Machine-learning estimates for known or invented materials:

## Ni2MgMn3(PO4)6 [R3]
ML-r2SCAN+U results
estimated smallest valence-to-conduction band separation at the same k-point: 0.78 eV